hexagonal BeTe (P6₃mc, #186), V_Be center, in the growth environment that most promotes this defect | ML-r2SCAN with HSE06 band edges (remark: further charges may be stable) | E_form (EF at midgap) 0.0 eV
monoclinic Li₅TaO₅ (C2/m, #12), Ti_Ta center, in the growth environment that most promotes this defect | ML-r2SCAN with HSE06 band edges (remark: further charges may be stable) | E_form (EF at midgap) -0.3 eV